Estimates from a network trained on simulations for materials that may not exist (not first-principles results).

When ZnO/In₂O₃-doped HfO₂ glass (13.3 mol% ZnO and 10.5 mol% In₂O₃) is calculated with ML-r2SCAN+rVV10 (remark: a learned potential made the glass), the elastic modulus (E) is 135 GPa.
We ran ML-r2SCAN+rVV10 on amorphous Al69W16In15 oxide (remark: a learned potential made the glass) and found that its elastic modulus (E) is 118 GPa.
When amorphous Sb93Zr7 oxynitride with 20% N is calculated with ML-r2SCAN+rVV10 (remark: a learned potential made the glass), the elastic modulus (E) is 58 GPa.
When amorphous H37C39Si12O12 at 2.384 g/cm³ is calculated with ML-r2SCAN+rVV10 (remark: a learned potential made the glass), the elastic modulus (E) is 165 GPa.
When amorphous Sn78Zr14In8 oxide is calculated with ML-r2SCAN+rVV10 (remark: a learned potential made the glass), the elastic modulus (E) is 129 GPa.
When SiO₂-ZrO₂ glass (34 mol% ZrO₂, balance SiO₂) is calculated with ML-r2SCAN+rVV10 (remark: a learned potential made the glass), the elastic modulus (E) is 73 GPa.
We ran ML-r2SCAN+rVV10 on Si₀.₆₈Zr₀.₃₂O₁.₀₄N₀.₆₄ glass (remark: a learned potential made the glass) and found that its elastic modulus (E) is 128 GPa.
When Si₀.₇₁Y₀.₂₉O₀.₉₇N₀.₅₉ glass is calculated with ML-r2SCAN+rVV10 (remark: a learned potential made the glass), the elastic modulus (E) is 125 GPa.
When SnO₂/La₂O₃-doped SiO₂ glass (11 mol% SnO₂ and 9.9 mol% La₂O₃) is calculated with ML-r2SCAN+rVV10 (remark: a learned potential made the glass), the elastic modulus (E) is 68 GPa.
When amorphous Sr71W16Si13 oxide is calculated with ML-r2SCAN+rVV10 (remark: a learned potential made the glass), the elastic modulus (E) is 53 GPa.
When amorphous Al65Mo32Sr3 oxide is calculated with ML-r2SCAN+rVV10 (remark: a learned potential made the glass), the elastic modulus (E) is 99 GPa.
When P₂O₅/SiO₂-doped Ga₂O₃ glass (12.3 mol% P₂O₅ and 11.3 mol% SiO₂) is calculated with ML-r2SCAN+rVV10 (remark: a learned potential made the glass), the elastic modulus (E) is 93 GPa.